Source of all values: a machine-learned model estimating the named method's output, not calculations or measurements. Some random noise has been added.

Here the binding energy of the complex (positive means attraction) for neutral defects for Cd on the Zr site paired with a Nb interstitial in baddeleyite (zirconia) is given by estimated HSE06 as about 6.64 eV.
As for Ga on Ti's site next to P on O's site in tetragonal SrTiO3 (I4/mcm), the binding energy E_b (neutral pair from neutral constituents, positive if bound) with estimated HSE06 comes out at 1.32 eV.
With the estimated r2SCAN functional, the relaxed work of separation for a layer of NiAl(110) on a substrate of Y-terminated aluminium diboride-structured YB2(0001) with 9.6 atoms of fluorine per square nanometre sandwiched between them (remark: not checked against measurements) works out to about 0.1 J/m2.
For a system consisting of the platinum–hafnium complex (Pt_i–Hf_i) in ceria (cerium dioxide), the estimated HSE06 binding energy (positive if they attract) (between neutral defects) is 0.2 eV.
The work of separation after relaxation for the Pt(001)/rutile-structured RuO2(110) boundary decorated with a sheet density of 7.1e14 hydrogen atoms per cm² (remark: not checked against measurements), according to estimated r2SCAN, is 1.1 J/m2.
Estimated r2SCAN predicts the energy of segregation (dopant at the optimal interface site minus dopant in the semiconductor) for an interstitial vanadium atom located at the Ge(111)/Ir2Si boundary (remark: an idealized interface) to be -2.9 eV.
Based on estimated r2SCAN, the relaxed film-substrate work of separation for Cr(110) deposited over 2.8 aluminum atoms per square nanometre on X2 oxyorthosilicate-structured Y2SiO5(001) (remark: not checked against measurements) is estimated at 1.88 J/m2.
This section concerns interstitial Co next to interstitial Zr in diamond-cubic Ge (Fd-3m), whose binding energy E_b (positive means attraction) for neutral defects in estimated HSE06 is 1.78 eV.
The estimated HSE06 value of the pair binding energy (positive if bound) for neutral pair from neutral constituents for the complex formed by a vanadium interstitial and a bismuth-for-nitrogen substitution in zinc-blende BN is 0.5 eV.
Turning to Bi(0001) on CuAl2-structured Ta2Si(101) with manganese impurities at 1.3e15 cm⁻² trapped beneath the film (remark: this method has passed no lab check, and failed one on pairs that react), the estimated r2SCAN+rVV10 relaxed work of separation (cost per unit area of detaching the film, with the impurity on the more favourable face) amounts to 2.4 J/m2.
The relaxed interfacial work of separation that estimated r2SCAN assigns to the Ba(110)-on-rock salt-structured MgO(001) interface carrying an amount of aluminum equivalent to 0.83 ML (remark: not checked against measurements) is about 0.1 J/m2.
For interstitial F next to interstitial Ni in diamond-cubic Ge (Fd-3m), the complex binding energy (positive if bound) for neutral pair from neutral constituents at the estimated HSE06 level of theory is 1.1 eV.
